Estimates, from a fitted model

Columns: ML-estimated bandgap [eV]; ML-estimated Debye temperature [K]
Sr0.03Ca0.97Mg2Sb2: 1.22, 287
KSr4(BiO3)3: 3.12, 259
SmAlSe3: 2.06, 241
Cu0.9Ag0.1IrS2: 1.03, 254
Nb2Fe3S8: 0.65, 314
CsPd2Br5: 1.69, 120
Lu0.4Gd0.6VO4: 3.63, 395
YBiW2Se9: 0.94, 179